Estimated by a model fitted to DFT

compound	theory	work of separation [J/m^2]
GaAs(110) [F-43m] on SrTiN2(001) [P4/nmm]	ML-r2SCAN+rVV10	0.71